Source of all values: a machine-learned model estimating the named method's output, not calculations or measurements. Some random noise has been added.

For the relaxed interfacial work of separation of fluorite-type ThO2(111) covered first with 1 ML of N and then with Bi(0001) (remark: not checked against measurements), ML-r2SCAN yields about 0.09 J/m².
Based on ML-r2SCAN+rVV10, the relaxed interfacial work of separation for the Au(001)/Si-ended FeSi-type CoSi(111) boundary decorated with H at a dose of 5.3e14 cm^-2 (remark: this method has passed no lab check, and failed one on pairs that react) is estimated at 2.2 J/m².
For a system consisting of a film of Pd(001) on tetragonal zirconia-type ZrO2(101) with 8.8e14 atoms/cm² of C at the interface (remark: not checked against measurements), the ML-r2SCAN relaxed work of separation (cost per unit area of detaching the film, with the impurity on the more favourable face) is 0.21 J/m².
Within ML-r2SCAN+rVV10, the relaxed work of separation (cost per unit area of detaching the film, with the impurity on the more favourable face) for a film of In(101) on LaGaO3(120) (orthorhombic perovskite structure) with O at 10.1 atoms per nm² at the interface (remark: this method failed a lab check: a work of adhesion's change between two substrates) comes to 1.3 J/m².
Evaluating the impurity-modified work of separation for Hf-ended SrHfO3(101) (orthorhombic perovskite structure) covered first with F at 4.5 atoms per nm² and then with In(101) (remark: this method failed a lab check: a work of adhesion's change between two substrates) with ML-r2SCAN+rVV10 gives 1.6 J/m².
The ML-r2SCAN+rVV10 data give the work of separation (relaxed, with the impurity staying on whichever surface gives the lower energy) for Cu(001) in contact with TiSi-ended Ti5Si3(0001) (Mn5Si3 structure) across an interface containing 1.3e15 H atoms per square centimetre (remark: this method has passed no lab check, and failed one on pairs that react) as about 2.1 J/m².
For Ni(111) deposited over N at an areal density of 12.7 nm^-2 on N-ended ε-Fe2N-type Ta2N(11-21) (remark: not checked against measurements), we find the ML-r2SCAN relaxed interfacial work of separation to be 2.2 J/m².
The ML-r2SCAN data give the work of separation (relaxed, with the impurity staying on whichever surface gives the lower energy) for the Ru(0001)/Si3N4(10-10) (β-silicon nitride structure) stack with 9.1e14 atoms/cm² of F between the layers (remark: not checked against measurements) as 1.2 J/m2.
System: the Rh(111)/ZrO2(-111) (baddeleyite structure) interface after the addition of 6.8 atoms/nm² of Al (remark: this method failed a lab check: a work of adhesion's change between two substrates); functional: ML-r2SCAN+rVV10; relaxed work of separation (impurity left on the energetically preferred surface): 1.9 J/m2.
For the relaxed work of separation (impurity left on the energetically preferred surface) of Ti(0001) in contact with β-YF3-type YF3(001) across an interface containing C at a coverage of 0.58 ML (remark: not checked against measurements), ML-r2SCAN yields 1.9 J/m².
